Machine-learning estimates, not calculations

According to ML-predicted r²SCAN+rVV10, barium calcium tungstate (001) [I4/m] with a rhodium(100) [Fm-3m] overlayer (remark: this method failed a lab check: work of separation) has a work of separation of 1.6 J/m².
At the ML-predicted r²SCAN+rVV10 level, tungsten disilicide (001) [I4/mmm] with a dihafnium silicide (001) [I4/mcm] overlayer shows a work of separation of 4.5 J/m².
At the ML-predicted r²SCAN+rVV10 level, ditellurium pentoxide (001) [P21] with a PdCu3(111) [Pm-3m] overlayer (remark: this method failed a lab check: work of separation) shows a work of separation of 1.2 J/m².
At the ML-predicted r²SCAN+rVV10 level, sodium magnesium fluoride (101) [Pnma] with a dirhodium phosphide (100) [Fm-3m] overlayer (remark: this method failed a lab check: work of separation) shows a work of separation of 0.9 J/m².
According to ML-predicted r²SCAN+rVV10, P4/nmm LaCuOS(001) on Fm-3m BaS(100) has a work of separation of 1 J/m².
According to ML-predicted r²SCAN+rVV10, cadmium chloride (0001) [R-3m] with a Nb4O5(201) [P42/nmc] overlayer (remark: this method failed a lab check: work of separation) has a work of separation of 0.5 J/m².
At the ML-predicted r²SCAN+rVV10 level, copper(I) sulfide (101) [P43212] with a TaIr3(100) [Pm-3m] overlayer (remark: this method failed a lab check: work of separation) shows a work of separation of 3.3 J/m².
At the ML-predicted r²SCAN+rVV10 level, lead titanate (100) [Pm-3m] with a rhodium(110) [Fm-3m] overlayer (remark: this method failed a lab check: work of separation) shows a work of separation of 2 J/m².
At the ML-predicted r²SCAN+rVV10 level, Y(0001) on Al-ended LiAlO2(101) (γ-LiAlO2 structure) (remark: this method failed a lab check: a work of adhesion's change between two substrates) shows a work of separation of 2.5 J/m².
According to ML-predicted r²SCAN+rVV10, potassium peroxide (110) [Cmce] with a palladium(110) [Fm-3m] overlayer (remark: this method failed a lab check: work of separation) has a work of separation of 1.2 J/m².
At the ML-predicted r²SCAN+rVV10 level, bismuth tantalate (010) [Pnna] with a Ru4Si3(010) [Pnma] overlayer (remark: this method failed a lab check: work of separation) shows a work of separation of 0.6 J/m².
According to ML-predicted r²SCAN+rVV10, TiGa3(112) [I4/mmm] with a copper(100) [Fm-3m] overlayer has a work of separation of 2.9 J/m².